Estimated by a model fitted to DFT

When the Ag_C-C_Si associate in 3C-SiC is calculated with ML-HSE06 hybrid DFT, the binding energy (positive if they attract) (Ag_C(-1) + C_Si(0) → Ag_C–C_Si(-1)) is 2.32 eV.

We ran surrogate HSE06 hybrid DFT on the O_P-Ti_Ga associate in cubic GaP and found that its binding energy (positive if they attract) (O_P(0) + Ti_Ga(0) → O_P–Ti_Ga(0)) is 0.96 eV.